According to ML-r²SCAN, the (0 0 1) face of tetragonal ZrSb2Sn [#119] has a work function of 4.50 eV.

At the ML-r²SCAN level, the (2 1 3) face of tetragonal Fe4Pd4C [#139] shows a work function of 4.50 eV.